Machine-learning estimates, not calculations

Ta3AlC2(0001)/gallium(II) sulfide (0001) interface; ML-predicted r2SCAN+rVV10 (remark: this method failed a lab check: work of separation); work of interfacial separation: 1.54 J/m²
titanium monoboride (001)/Ba2ZnN2(101) interface; ML-predicted r2SCAN+rVV10 (remark: this method failed a lab check: work of separation); work of interfacial separation: 2.21 J/m²
zirconium disilicide (010)/barium germanate (001) interface; ML-predicted r2SCAN+rVV10 (remark: this method failed a lab check: work of separation); work of interfacial separation: 1.23 J/m²
ZrRu(100)/ruthenium monosilicide (100) interface; ML-predicted r2SCAN+rVV10 (remark: this method failed a lab check: work of separation); work of interfacial separation: 4.83 J/m²
YAg(111)/titanium monoboride (101) interface; ML-predicted r2SCAN+rVV10; work of interfacial separation: 2.81 J/m²
P63/mmc Ti2InN(0001) on P4/mmm CoPt(001); ML-predicted r2SCAN+rVV10; work of interfacial separation: 5.79 J/m²
LaCuO3(01-12)/LiZn(100) interface; ML-predicted r2SCAN+rVV10; work of interfacial separation: 4.1 J/m²
Pd2Ge(10-10)/Pt2Si3(0001) interface; ML-predicted r2SCAN+rVV10; work of interfacial separation: 2.79 J/m²
Y3Ge5(001)/Co2MnSn(100) interface; ML-predicted r2SCAN+rVV10; work of interfacial separation: 3.94 J/m²
CoSn(10-10)/calcium metaniobate (100) interface; ML-predicted r2SCAN+rVV10 (remark: this method failed a lab check: work of separation); work of interfacial separation: 0.66 J/m²
Pd3S(111)/vanadium(110) interface; ML-predicted r2SCAN+rVV10; work of interfacial separation: 4.24 J/m²
titanium(10-11)/ThIr5(10-10) interface; ML-predicted r2SCAN+rVV10; work of interfacial separation: 6.3 J/m²
iridium(110)/zinc oxide (11-20) interface; ML-predicted r2SCAN+rVV10 (remark: this method failed a lab check: work of separation); work of interfacial separation: 2.17 J/m²
Pm-3m HoTl(110) on Pnma Nb2C(201); ML-predicted r2SCAN+rVV10; work of interfacial separation: 3.12 J/m²
praseodymium dihydride (110)/bismuth(0001) interface; ML-predicted r2SCAN+rVV10; work of interfacial separation: 0.97 J/m²
yttrium oxyfluoride (0001)/ruthenium diphosphide (010) interface; ML-predicted r2SCAN+rVV10; work of interfacial separation: 0.41 J/m²